Estimates from a network trained on simulations for possibly hypothetical materials (not simulated directly).

an ML model of a dielectric-dependent hybrid with spin–orbit coupling predicts that a β-(AlₓGa₁₋ₓ)₂O₃ (x = 0.25)/β-AlₓIn₁₋ₓGaO₃ (x = 0.75) heterostructure on a (−201) β-AlIn₀.₂₅Ga₀.₇₅O₃ substrate (remark: this method failed a lab check) has a valence band lineup (β-Al₀.₅Ga₁.₅O₃ measured from β-Al₀.₇₅In₀.₂₅GaO₃) of -0.1 eV. an ML model of a dielectric-dependent hybrid with spin–orbit coupling gives an AgTaO₃/CaHfO₃ heterostructure on a (001) LSAT substrate (remark: this method failed a lab check) a valence band lineup (AgTaO₃ measured from CaHfO₃) of 1.1 eV. an ML model of a dielectric-dependent hybrid with spin–orbit coupling predicts that a β-Al₁.₅In₀.₂₅Ga₀.₂₅O₃/β-AlₓIn₁₋ₓGaO₃ (x = 0.5) heterostructure on a (010) β-In₀.₂₅Ga₁.₇₅O₃ substrate (remark: this method failed a lab check) has a valence band lineup (β-Al₁.₅In₀.₂₅Ga₀.₂₅O₃ measured from β-Al₀.₅In₀.₅GaO₃) of -0.4 eV. an ML model of a dielectric-dependent hybrid with spin–orbit coupling gives a β-AlₓIn₁₋ₓGaO₃ (x = 0.75)/β-AlₓIn₁₋ₓGaO₃ (x = 0.5) heterostructure on a (−201) β-Al₁.₂₅Ga₀.₇₅O₃ substrate (remark: this method failed a lab check) a valence band lineup (β-Al₀.₇₅In₀.₂₅GaO₃ measured from β-Al₀.₅In₀.₅GaO₃) of -0.4 eV. an ML model of a dielectric-dependent hybrid with spin–orbit coupling predicts that a BiGaO₃/KTaO₃ heterostructure on a (001) NaSbO₃ substrate (remark: this method failed a lab check) has a valence band lineup (BiGaO₃ measured from KTaO₃) of 1.1 eV. an ML model of a dielectric-dependent hybrid with spin–orbit coupling gives a LaYSe₃/SrSnO₃ heterostructure on a (001) Sr₀.₅Pb₀.₅Hf₀.₂₅Ti₀.₇₅O₃ substrate (remark: this method failed a lab check) a valence band lineup (LaYSe₃ measured from SrSnO₃) of 1.0 eV. an ML model of a dielectric-dependent hybrid with spin–orbit coupling predicts that a CaHfO₃/CaZrO₃ heterostructure on a (001) SrTiO₃ substrate (remark: this method failed a lab check) has a valence band lineup (CaHfO₃ measured from CaZrO₃) of 0.0 eV. an ML model of a dielectric-dependent hybrid with spin–orbit coupling gives a BaHfₓSn₁₋ₓO₃ (x = 0.5)/KNbO₃ heterostructure on a (001) BaHf₀.₅Sn₀.₅O₃ substrate (remark: this method failed a lab check) a valence band lineup (BaHf₀.₅Sn₀.₅O₃ measured from KNbO₃) of -0.7 eV. an ML model of a dielectric-dependent hybrid with spin–orbit coupling predicts that a β-(AlₓGa₁₋ₓ)₂O₃ (x = 0.625)/β-Ga₂O₃ heterostructure on a (−201) β-Al₁.₂₅In₀.₂₅Ga₀.₅O₃ substrate (remark: this method failed a lab check) has a valence band lineup (β-Al₁.₂₅Ga₀.₇₅O₃ measured from β-Ga₂O₃) of -0.3 eV. an ML model of a dielectric-dependent hybrid with spin–orbit coupling gives a SrSnₓGe₁₋ₓO₃ (x = 0.75)/AgSbO₃ heterostructure on a (001) PbTiO₃ substrate (remark: this method failed a lab check) a valence band lineup (SrSn₀.₇₅Ge₀.₂₅O₃ measured from AgSbO₃) of -1.1 eV. an ML model of a dielectric-dependent hybrid with spin–orbit coupling gives a β-AlGaO₃/β-(AlₓGa₁₋ₓ)₂O₃ (x = 0.375) heterostructure on a (−201) β-Al₀.₂₅In₀.₅Ga₁.₂₅O₃ substrate (remark: this method failed a lab check) a valence band lineup (β-AlGaO₃ measured from β-Al₀.₇₅Ga₁.₂₅O₃) of -0.1 eV. an ML model of a dielectric-dependent hybrid with spin–orbit coupling gives a β-AlInₓGa₁₋ₓO₃ (x = 0.25)/β-Ga₂O₃ heterostructure on a (001) β-Al₀.₂₅Ga₁.₇₅O₃ substrate (remark: this method failed a lab check) a valence band lineup (β-AlIn₀.₂₅Ga₀.₇₅O₃ measured from β-Ga₂O₃) of -0.1 eV. an ML model of a dielectric-dependent hybrid with spin–orbit coupling gives a PbTiO₃/Ba₀.₅Ca₀.₅Hf₀.₇₅Ge₀.₂₅O₃ heterostructure on a (001) NdGaO₃ substrate (remark: this method failed a lab check) a valence band lineup (PbTiO₃ measured from Ba₀.₅Ca₀.₅Hf₀.₇₅Ge₀.₂₅O₃) of 1.6 eV. an ML model of a dielectric-dependent hybrid with spin–orbit coupling predicts that a β-AlInₓGa₁₋ₓO₃ (x = 0.25)/β-Al₀.₂₅In₀.₂₅Ga₁.₅O₃ heterostructure on a (010) β-Al₀.₅In₀.₅GaO₃ substrate (remark: this method failed a lab check) has a valence band lineup (β-AlIn₀.₂₅Ga₀.₇₅O₃ measured from β-Al₀.₂₅In₀.₂₅Ga₁.₅O₃) of -0.1 eV. an ML model of a dielectric-dependent hybrid with spin–orbit coupling gives a KTaₓNb₁₋ₓO₃ (x = 0.5)/YₓBi₁₋ₓScO₃ (x = 0.5) heterostructure on a (001) BaSnO₃ substrate (remark: this method failed a lab check) a valence band lineup (KTa₀.₅Nb₀.₅O₃ measured from Y₀.₅Bi₀.₅ScO₃) of -0.4 eV. an ML model of a dielectric-dependent hybrid with spin–orbit coupling gives a LaInO₃/PbSnO₃ heterostructure on a (001) KTaO₃ substrate (remark: this method failed a lab check) a valence band lineup (LaInO₃ measured from PbSnO₃) of -0.3 eV. an ML model of a dielectric-dependent hybrid with spin–orbit coupling gives a SrZrₓHf₁₋ₓO₃ (x = 0.5)/SrSnO₃ heterostructure on a (001) PbSnO₃ substrate (remark: this method failed a lab check) a valence band lineup (SrZr₀.₅Hf₀.₅O₃ measured from SrSnO₃) of 0.1 eV. an ML model of a dielectric-dependent hybrid with spin–orbit coupling predicts that a LaGaO₃/Ba₀.₅Sr₀.₅Zr₀.₂₅Hf₀.₇₅O₃ heterostructure on a (001) NdGaO₃ substrate (remark: this method failed a lab check) has a valence band lineup (LaGaO₃ measured from Ba₀.₅Sr₀.₅Zr₀.₂₅Hf₀.₇₅O₃) of 0.3 eV. an ML model of a dielectric-dependent hybrid with spin–orbit coupling predicts that NaSbO3/BiGaO3 on CaTi0.75Ge0.25O3(001) (remark: this method failed a lab check) has a valence band lineup (NaSbO₃ measured from BiGaO₃) of -2.0 eV. an ML model of a dielectric-dependent hybrid with spin–orbit coupling gives a BaHfₓTi₁₋ₓO₃ (x = 0.75)/Sr₀.₅Pb₀.₅Hf₀.₇₅Sn₀.₂₅O₃ heterostructure on a (001) SrTiO₃ substrate (remark: this method failed a lab check) a valence band lineup (BaHf₀.₇₅Ti₀.₂₅O₃ measured from Sr₀.₅Pb₀.₅Hf₀.₇₅Sn₀.₂₅O₃) of -1.0 eV. an ML model of a dielectric-dependent hybrid with spin–orbit coupling gives a NaSbO₃/SrₓCa₁₋ₓHfO₃ (x = 0.5) heterostructure on a (001) SrZr₀.₅Hf₀.₅O₃ substrate (remark: this method failed a lab check) a valence band lineup (NaSbO₃ measured from Sr₀.₅Ca₀.₅HfO₃) of 0.1 eV. an ML model of a dielectric-dependent hybrid with spin–orbit coupling predicts that a BaₓPb₁₋ₓHfO₃ (x = 0.5)/SrSnO₃ heterostructure on a (001) KTaO₃ substrate (remark: this method failed a lab check) has a valence band lineup (Ba₀.₅Pb₀.₅HfO₃ measured from SrSnO₃) of 1.2 eV. an ML model of a dielectric-dependent hybrid with spin–orbit coupling gives a β-Al₀.₇₅In₀.₅Ga₀.₇₅O₃/β-(AlₓIn₁₋ₓ)₂O₃ (x = 0.75) heterostructure on a (−201) β-Al₀.₂₅In₀.₅Ga₁.₂₅O₃ substrate (remark: this method failed a lab check) a valence band lineup (β-Al₀.₇₅In₀.₅Ga₀.₇₅O₃ measured from β-Al₁.₅In₀.₅O₃) of 0.3 eV. an ML model of a dielectric-dependent hybrid with spin–orbit coupling predicts that an AgTaO₃/BaSnO₃ heterostructure on a (001) LaScO₃ substrate (remark: this method failed a lab check) has a valence band lineup (AgTaO₃ measured from BaSnO₃) of 1.0 eV.